Estimated by a model fitted to DFT

Within estimated HSE06, a complex of O-site Br and an O self-interstitial in orthorhombic hafnium oxide (HfO2) (Pca21, no. 29) (remark: shallow levels aren't counted) is found to have a charge-state transition level (3-/1-) under the CBM of 0.69 eV.